Surrogate-model predictions

surrogate r2SCAN+rVV10 predicts that Ta2Ni (110) [I4/mcm] on a LaP (100) [Fm-3m] substrate (remark: this method failed a lab check: work of separation) has a work of separation of 2.9 J/m².
surrogate r2SCAN+rVV10 gives P6/mmm MgB2(10-10) on Pm-3m Pd3Sn(100) a work of separation of 3.7 J/m².
surrogate r2SCAN+rVV10 gives TiAlN2 (001) [P4/mmm] [rock salt (100)] on an Yb (100) [Fm-3m] substrate a work of separation of 1.4 J/m².
surrogate r2SCAN+rVV10 gives TiW (100) [Fd-3m] [bcc (100)] on a Na4OI2 (001) [I4/mmm] substrate (remark: this method failed a lab check: work of separation) a work of separation of 0.6 J/m².
surrogate r2SCAN+rVV10 gives W (110) [Im-3m] on an AgGaS2 (110) [I-42d] substrate (remark: this method failed a lab check: work of separation) a work of separation of 2.8 J/m².
surrogate r2SCAN+rVV10 predicts that Pm-3m ZrRu(111) on Pmmn CuTe(001) has a work of separation of 2.3 J/m².
surrogate r2SCAN+rVV10 gives PdSi (101) [Pnma] on a BN (0001) [P63/mmc] substrate (remark: this method failed a lab check: work of separation) a work of separation of 0.4 J/m².
surrogate r2SCAN+rVV10 predicts that NbRu (110) [P4/mmm] on a SrSnO3 (010) [Pnma] substrate (remark: this method failed a lab check: work of separation) has a work of separation of 3.3 J/m².
surrogate r2SCAN+rVV10 predicts that MgAu (111) [Pm-3m] on an YIr2 (111) [Fd-3m] substrate has a work of separation of 3 J/m².
surrogate r2SCAN+rVV10 predicts that Y4C5 (100) [Pbam] on a W (111) [Pm-3n] substrate has a work of separation of 2.8 J/m².
surrogate r2SCAN+rVV10 predicts that HfH2 (101) [I4/mmm] on an IrGe (001) [Pnma] substrate has a work of separation of 3.1 J/m².
surrogate r2SCAN+rVV10 gives In (001) [I4/mmm] on a TlAlF4 (001) [P4/mmm] substrate (remark: this method failed a lab check: work of separation) a work of separation of 0.2 J/m².
surrogate r2SCAN+rVV10 gives R-3c LaAlO3(11-20) on Ama2 Sr2SnS4(100) a work of separation of 0.6 J/m².
surrogate r2SCAN+rVV10 gives Li (110) [Im-3m] on a FeCo (110) [Pm-3m] substrate a work of separation of 2.2 J/m².
surrogate r2SCAN+rVV10 gives Zr (0001) [P63/mmc] on a K (110) [Im-3m] substrate a work of separation of 0.9 J/m².
surrogate r2SCAN+rVV10 gives FePt (100) [P4/mmm] on a VFeSb (100) [F-43m] substrate (remark: this method failed a lab check: work of separation) a work of separation of 3.4 J/m².